# Neural-network predictions for known or invented materials (not first-principles results)

ML-DFT (r2SCAN) predicts that a neutral Si vacancy in SrCo6Si4 (space group P-6m2) (Si-rich) has a defect formation energy of 2.9 eV. ML-DFT (r2SCAN) gives the neutral O vacancy (VO) in Sc2GeO5 (space group P-1) (under oxygen-rich conditions) a defect formation energy of 4.0 eV. ML-DFT (r2SCAN) gives the neutral N vacancy (VN) in YMoN2 (space group P-1) (under nitrogen-rich conditions) a defect formation energy of 2.6 eV. ML-r2SCAN+rVV10 predicts that the neutral N vacancy (VN) in LiCa3In2N4 (space group Immm) (under nitrogen-rich conditions) has a defect formation energy of 0.5 eV. ML-DFT (r2SCAN) gives the neutral Sc vacancy (VSc) in Sc2N2Se (space group C2/c) (under scandium-rich conditions) a defect formation energy of 6.1 eV. ML-DFT (r2SCAN) gives the neutral O vacancy (VO) in MnRuSb2O8 (space group Amm2) (under oxygen-rich conditions) a defect formation energy of 3.3 eV. ML-DFT (r2SCAN) gives the neutral Dy vacancy (VDy) in DyAl2C2 (space group P-3m1) (under dysprosium-rich conditions) a defect formation energy of 3.4 eV. ML-r2SCAN+U predicts that the neutral O vacancy (VO) in Mg2NiO3 (space group C2/m) (under oxygen-rich conditions) has a defect formation energy of 6.3 eV. ML-DFT (r2SCAN) predicts that the neutral N vacancy (VN) in BaZr4N6 (space group Cmmm) (under nitrogen-rich conditions) has a defect formation energy of 2.4 eV. ML-DFT (r2SCAN) gives the neutral N vacancy (VN) in lanthanum nitride (space group P6_3/mmc) (under nitrogen-rich conditions) a defect formation energy of 2.8 eV. ML-DFT (r2SCAN) predicts that the neutral C vacancy (VC) in Ba3Y6Mg9Si2C9 (space group P1) (under carbon-rich conditions) has a defect formation energy of 0.9 eV. ML-DFT (r2SCAN) predicts that the neutral Be vacancy (VBe) in Be4P6N12S (space group I-43m) (under beryllium-rich conditions) has a defect formation energy of 7.6 eV. ML-r2SCAN+U predicts that a neutral O vacancy in CaV3Cu4Rh4O20 (space group Im-3) (O-rich) has a defect formation energy of 2.1 eV. ML-DFT (r2SCAN) gives the neutral F vacancy (VF) in MgMo3F4 (space group P-1) (under fluorine-rich conditions) a defect formation energy of 5.2 eV. ML-DFT (r2SCAN) gives the neutral Yb vacancy (VYb) in Sm2DyYbP4 (space group P2/m) (under ytterbium-rich conditions) a defect formation energy of 5.9 eV. ML-DFT (r2SCAN) gives a neutral Ni vacancy in Ta2NiO4Se2 (space group P-1) (Ni-rich) a defect formation energy of 1.8 eV. ML-DFT (r2SCAN) predicts that the neutral Ag vacancy (VAg) in YAg2Pt (space group Pmmn) (under silver-rich conditions) has a defect formation energy of 0.8 eV. ML-DFT (r2SCAN) predicts that the neutral Co vacancy (VCo) in PtCoRhSn (space group F-43m) (under cobalt-rich conditions) has a defect formation energy of 0.0 eV. ML-r2SCAN+rVV10 predicts that the neutral Ba vacancy (VBa) in Ba2HfCu2At2H4 (space group P6_3/m) (under barium-rich conditions) has a defect formation energy of 3.3 eV. ML-r2SCAN+rVV10 gives a neutral Hf vacancy in Rb4Pu3HfS8 (space group R-3m) (Hf-rich) a defect formation energy of 3.1 eV. ML-DFT (r2SCAN) predicts that a neutral Sr vacancy in C8H14N2O9Sr (space group C2/c) (Sr-rich) has a defect formation energy of 11.0 eV. ML-DFT (r2SCAN) predicts that the neutral Zn vacancy (VZn) in TaSn4Zn3 (space group P4/mmm) (under zinc-rich conditions) has a defect formation energy of 0.1 eV. ML-DFT (r2SCAN) gives the neutral N vacancy (VN) in Ta5N3 (space group Cm) (under nitrogen-rich conditions) a defect formation energy of 2.8 eV. ML-r2SCAN+rVV10 predicts that a neutral Te vacancy in ZrTe2 (space group P-3m1) (Te-rich) has a defect formation energy of 2.9 eV.